{"formula": "Zr(0001) on RhSi(001) (FeSi structure)", "xc": "ML-r²SCAN+rVV10", "remark": "this method failed a lab check", "work of separation [J/m^2]": 4.06}
{"formula": "CoAl(110) on KBr(001) (rock salt structure)", "xc": "ML-r²SCAN+rVV10", "remark": "this method failed a lab check", "work of separation [J/m^2]": 0.33}
{"formula": "NiAl(110) on SiC(110) (zinc blende structure)", "xc": "ML-r²SCAN+rVV10", "remark": "this method failed a lab check", "work of separation [J/m^2]": 2.83}
{"formula": "Pt(001) on Ca-terminated CaTiO3(010) (orthorhombic perovskite structure)", "xc": "ML-r²SCAN+rVV10", "remark": "this method failed a lab check", "work of separation [J/m^2]": 1.33}
{"formula": "CoAl(110) on LiTaO3(10−10) (lithium niobate structure)", "xc": "ML-r²SCAN+rVV10", "remark": "this method failed a lab check", "work of separation [J/m^2]": 1.23}
{"formula": "Al(001) on Ca-terminated CaSnO3(010) (orthorhombic perovskite structure)", "xc": "ML-r²SCAN+rVV10", "remark": "this method failed a lab check", "work of separation [J/m^2]": 1.15}
{"formula": "Ag(001) on BeO(10−10) (wurtzite structure)", "xc": "ML-r²SCAN+rVV10", "remark": "this method failed a lab check", "work of separation [J/m^2]": 0.56}
{"formula": "Rh(001) on LaAlO3(10−10) (rhombohedral perovskite structure)", "xc": "ML-r²SCAN+rVV10", "remark": "this method failed a lab check", "work of separation [J/m^2]": 1.46}
{"formula": "Pb(111) on Zr-terminated Zr2SnC(0001) (211 MAX structure)", "xc": "ML-r²SCAN+rVV10", "remark": "this method failed a lab check", "work of separation [J/m^2]": 2.68}
{"formula": "Sr(111) on WO2(111) (tugarinovite structure)", "xc": "ML-r²SCAN+rVV10", "remark": "this method failed a lab check", "work of separation [J/m^2]": 2.06}
{"formula": "Ag(001) on NaF(110) (rock salt structure)", "xc": "ML-r²SCAN+rVV10", "remark": "this method failed a lab check", "work of separation [J/m^2]": 0.49}
{"formula": "CuZn(110) on Li-terminated LiAlO2(101) (γ-LiAlO2 structure)", "xc": "ML-r²SCAN+rVV10", "remark": "this method failed a lab check", "work of separation [J/m^2]": 0.62}
{"formula": "Ga(010) on HfO2(−111) (baddeleyite structure)", "xc": "ML-r²SCAN+rVV10", "remark": "this method failed a lab check", "work of separation [J/m^2]": 0.85}
{"formula": "Al3Sc(111) on YB6(111) (calcium hexaboride structure)", "xc": "ML-r²SCAN+rVV10", "remark": "this method failed a lab check", "work of separation [J/m^2]": 1.78}
{"formula": "RuAl(110) on Nb2O5(110) (B-type pentoxide structure)", "xc": "ML-r²SCAN+rVV10", "remark": "this method failed a lab check", "work of separation [J/m^2]": 1.33}
{"formula": "Ti(0001) on Sr-terminated SrSnO3(010) (orthorhombic perovskite structure)", "xc": "ML-r²SCAN+rVV10", "remark": "this method failed a lab check", "work of separation [J/m^2]": 2.22}
{"formula": "Pt3Sn(111) on ScPO4(100) (zircon structure)", "xc": "ML-r²SCAN+rVV10", "remark": "this method failed a lab check", "work of separation [J/m^2]": 0.62}
{"formula": "Ta(110) on LiGaO2(010) (β-NaFeO2 structure)", "xc": "ML-r²SCAN+rVV10", "remark": "this method failed a lab check", "work of separation [J/m^2]": 2.51}
{"formula": "Cu(111) on SiO2(001) (α-cristobalite structure)", "xc": "ML-r²SCAN+rVV10", "remark": "this method failed a lab check", "work of separation [J/m^2]": 1.62}
{"formula": "CuAu(101) on CaMoO4(001) (scheelite structure)", "xc": "ML-r²SCAN+rVV10", "remark": "this method failed a lab check", "work of separation [J/m^2]": 0.52}
{"formula": "Ru(0001) on ReB2(11−20) (rhenium diboride structure)", "xc": "ML-r²SCAN+rVV10", "remark": "this method failed a lab check", "work of separation [J/m^2]": 5.52}
{"formula": "K(110) on MoN(0001) (δ-MoN structure)", "xc": "ML-r²SCAN+rVV10", "remark": "this method failed a lab check", "work of separation [J/m^2]": 1.45}
{"formula": "Fe(110) on CaF2(110) (fluorite structure)", "xc": "ML-r²SCAN+rVV10", "remark": "this method failed a lab check", "work of separation [J/m^2]": 0.68}
{"formula": "W(110) on ZrO2(100) (polar orthorhombic hafnia structure)", "xc": "ML-r²SCAN+rVV10", "remark": "this method failed a lab check", "work of separation [J/m^2]": 2.25}